# Approximate values from a learned model for materials that may not exist (not simulated directly)

With ML-r²SCAN+rVV10, we obtain for the point defect V(S)⁰ in LuS₂ in No. 62 (sulfur-rich environment) an E_f of 0.53 eV. Calculations on La on Sr's site in SrLaGa3O7 in Cmm2 (in the growth that favours it most) with ML-r²SCAN with HSE06 band edges (remark: further charges may be stable) yield a formation energy (EF = Eg/2) of -1.12 eV.